Values estimated by a neural network for real and hypothetical materials (not simulated directly)

Compound & Symmetry & Functional & Remark & Result \\
\hline
Im-3m Nb(111) on P42/nmc Zn3P2(001) & - & ML-r2SCAN+rVV10 with HSE06 band edges & this method failed a lab check & Schottky barrier Φ$_{n}$ 0.80 eV \\
In$_{3}$Ga$_{14}$Cu$_{5}$Ag$_{11}$ & Fddd & ML-r²SCAN & - & bulk modulus K 86 GPa \\
Hg0.6875Zn0.3125Se/In0.5625Al0.4375As on InAs(001) & - & ML-HSE06+SOC & this method failed a lab check & VBM of Hg$_{0.6875}$Zn$_{0.3125}$Se relative to In$_{0.5625}$Al$_{0.4375}$As -0.15 eV \\
a-La-Si-Sc-O-N (cation ratio La:Si:Sc = 45:41:14, N/(N+O) = 0.08) & - & an ML model of a learned potential & - & ρ 4.67 g/cm3 \\
amorphous Ge39Si17S44 & - & ML-r2SCAN+D3 & a learned potential made the glass & ΔE$_{form}$ -0.23 eV/atom \\
Ni$_{3}$N$_{4}$(100) surface & C2/m & an ML model of the study of adsorption in HSE06+D4 (starting from r2SCAN's structures) & - & ΔE$_{ads}$ of F (HSE06-D4) 0.19 eV \\
Hf$_{7}$Mg$_{4}$Cu$_{11}$Pd & P4/nmm & ML-r²SCAN & - & bulk modulus K 118 GPa \\
NaYNiMoO$_{6}$ & P2$_{1}$ & ML-r2SCAN+U and HSE06 & - & static ε$_{r}$ 17.1 \\